Surrogate-model predictions

Compound & Symmetry & System & Functional & Binding energy (positive if they attract) (Nb_Hf(+1) + Zr_Hf(0) → Nb_Hf–Zr_Hf(+1)) [eV] \\
\hline
monoclinic hafnium oxide & P2₁/c & Zr substitutional on Hf neighboring a Nb substitutional on Hf & ML-HSE06 hybrid DFT & 0 \\